Compound & Symmetry & Functional & Electronic contribution to the dielectric constant from r2SCAN \\
\hline
RbK3Ag2Sb2 & P3 & ML-DFT (r2SCAN) & 6.51 \\